{"formula": "Au5BaGa4GeMg7", "sg": "Immm", "xc": "ML-DFT (r2SCAN)", "average interband dielectric loss factor ε″ over the 800–2500 nm band": 48.6}
{"formula": "LiCa4Al5Pt4", "sg": "Immm", "xc": "ML-DFT (r2SCAN)", "average interband dielectric loss factor ε″ over the 800–2500 nm band": 35.0}
{"formula": "PdRhRu", "sg": "I4mm", "xc": "ML-DFT (r2SCAN)", "average interband dielectric loss factor ε″ over the 800–2500 nm band": 101.0}
{"formula": "Ba3GaPt8", "sg": "R3m", "xc": "ML-DFT (r2SCAN)", "average interband dielectric loss factor ε″ over the 800–2500 nm band": 24.5}
{"formula": "Ti8Zn7InMo14Pt2", "sg": "R3m", "xc": "ML-DFT (r2SCAN)", "average interband dielectric loss factor ε″ over the 800–2500 nm band": 54.0}
{"formula": "As3Ge5NiP", "sg": "P21/m", "xc": "ML-DFT (r2SCAN)", "average interband dielectric loss factor ε″ over the 800–2500 nm band": 17.6}
{"formula": "LaRh3", "sg": "R-3m", "xc": "ML-DFT (r2SCAN)", "average interband dielectric loss factor ε″ over the 800–2500 nm band": 55.5}
{"formula": "Y14ScZn2InAu", "sg": "Cmmm", "xc": "ML-DFT (r2SCAN)", "average interband dielectric loss factor ε″ over the 800–2500 nm band": 39.5}
{"formula": "AuPtY", "sg": "Imma", "xc": "ML-DFT (r2SCAN)", "average interband dielectric loss factor ε″ over the 800–2500 nm band": 34.7}
{"formula": "CaNi6P3Si", "sg": "P-6m2", "xc": "ML-DFT (r2SCAN)", "average interband dielectric loss factor ε″ over the 800–2500 nm band": 35.7}
{"formula": "MnRu3Si4Ti4", "sg": "P4/mmm", "xc": "ML-DFT (r2SCAN)", "average interband dielectric loss factor ε″ over the 800–2500 nm band": 33.0}
{"formula": "RuAuIr", "sg": "P-6m2", "xc": "ML-DFT (r2SCAN)", "average interband dielectric loss factor ε″ over the 800–2500 nm band": 80.2}